Typical value at room temperature, ML-estimated elastic constant C12 of Ni2CsBrF8: 21 GPa

Typical value at room temperature, ML-estimated coefficient of thermal conductivity of SnMgP2: 0.11 W/(cm K)

Typical value at room temperature, ML-estimated lattice parameter c of Sr5P3H (space group P63/mcm): 1.213 nm

Typical value at room temperature, ML-estimated band-gap energy of Ru0.9Rh0.1S1.92: 0.9 electron volts